Estimates for ideal, clean interfaces

With ML-r²SCAN+rVV10, we obtain for the tetragonal LiOH (001)/trigonal GeO2 (10-11) interface a work of separation of 1.05 J/m².
With ML-r²SCAN+rVV10, we obtain for R-3c AlF3(10-11) on R-3c TeO3(0001) a work of separation of 1.44 J/m².
With ML-r²SCAN+rVV10, we obtain for the cubic Tl2PtCl6 (110)/trigonal MgBr2 (0001) interface a work of separation of 0.15 J/m².
With ML-r²SCAN+rVV10, we obtain for P6/mmm YSi2(10-10) on Fm-3m NaCl(100) (remark: this method failed a lab check: work of separation) a work of separation of 0.3 J/m².
Calculations on the orthorhombic PtGe2 (010)/C49 ZrSi2 (021) interface with ML-r²SCAN+rVV10 yield a work of separation of 1.97 J/m².
With ML-r²SCAN+rVV10, we obtain for Nb(110) on ScB2(10−11) (aluminium diboride structure) (remark: this method has passed no lab check, and failed one on pairs that react) a work of separation of 3.46 J/m².
With ML-r²SCAN+rVV10, we obtain for the cubic LaZn (110)/hexagonal ScB2 (0001) interface a work of separation of 4.04 J/m².
With ML-r²SCAN+rVV10, we obtain for Fd-3m C(111) on P2/c ZnWO4(110) a work of separation of 2.21 J/m².
Calculations on Ir(001) on N-ended Ti3AlN(001) (antiperovskite structure) with ML-r²SCAN+rVV10 (remark: this method has passed no lab check, and failed one on pairs that react) yield a work of separation of 5.05 J/m².
With ML-r²SCAN+rVV10, we obtain for the cubic CoSi (111)/TiSi2 (001) (Fddd) interface a work of separation of 4.17 J/m².
Calculations on the bcc Mo (100)/tetragonal Cr5B3 (001) interface with ML-r²SCAN+rVV10 yield a work of separation of 5.56 J/m².
Calculations on the 1T'-MoTe2 (001)/trigonal Tm2O2S (01-11) interface with ML-r²SCAN+rVV10 (remark: this method failed a lab check: work of separation) yield a work of separation of 0.32 J/m².
Calculations on the A15 Nb3Au (100)/cubic TaC (100) interface with ML-r²SCAN+rVV10 yield a work of separation of 3.01 J/m².
Calculations on the cubic LaPb3 (110)/tetragonal SrHCl (001) interface with ML-r²SCAN+rVV10 (remark: this method failed a lab check: work of separation) yield a work of separation of 0.38 J/m².
With ML-r²SCAN+rVV10, we obtain for Hf (0001) in contact with Ga2O3 (100) (β-gallia type) (remark: this method failed a lab check: a work of adhesion's change between two substrates) a work of separation of 2.16 J/m².
With ML-r²SCAN+rVV10, we obtain for the rhombohedral ZnTiO3 (0001)/cubic InAs (111)A interface a work of separation of 0.91 J/m².
With ML-r²SCAN+rVV10, we obtain for the hexagonal La (0001)/hexagonal Tc (0001) interface a work of separation of 3.32 J/m².
Calculations on the orthorhombic AuSn4 (110)/fluorite-type PrH2 (110) interface with ML-r²SCAN+rVV10 yield a work of separation of 1.43 J/m².
With ML-r²SCAN+rVV10, we obtain for La (001) in contact with Zr-terminated 211 MAX-structured Zr2SnC (0001) (remark: this method has passed no lab check, and failed one on pairs that react) a work of separation of 2.32 J/m².
With ML-r²SCAN+rVV10, we obtain for the wurtzite CuI (0001)B/hexagonal Li3P (0001) interface a work of separation of 0.29 J/m².
Calculations on the trirutile Bi2MgO6 (110)/spinel ZnAl2S4 (110) interface with ML-r²SCAN+rVV10 yield a work of separation of 1.58 J/m².
Calculations on the cubic PdCu3 (111)/cubic InSb (110) interface with ML-r²SCAN+rVV10 (remark: this method failed a lab check: work of separation) yield a work of separation of 1.65 J/m².
Calculations on Fm-3m K2PtCl6(110) on F-43m AlAs(110) with ML-r²SCAN+rVV10 yield a work of separation of 0.51 J/m².
With ML-r²SCAN+rVV10, we obtain for the β-WP2 (010)/fcc Pt (111) interface a work of separation of 3.15 J/m².